* Cu1 Ir1 Mn1 S4 in P4_122: ML-r2SCAN C66 37 GPa
* La2 Mg1 Si2 in P4/mbm: ML-r2SCAN C66 57 GPa
* B2 Rh2 Sr1 in Fddd: ML-r2SCAN C66 72 GPa
* Be1 O4 Se1 in P2_1/c: ML-r2SCAN C66 37 GPa
* CaMg4B4 in P42/n: ML-r2SCAN C66 48 GPa
* As4 Sc2 Y1 Zr1 in P2/m: ML-r2SCAN C66 66 GPa
* As1 Au1 O3 in C2/m: ML-r2SCAN C66 56 GPa
* C1 Ge1 Ir2 La2 in Immm: ML-r2SCAN C66 41 GPa